Estimated by a model fitted to DFT

Task: estimate the ML-r2SCAN+rVV10 result for PdSb2(110) grown on CoGa(110).
Answer: work of separation (WoS) 1.95 J m⁻²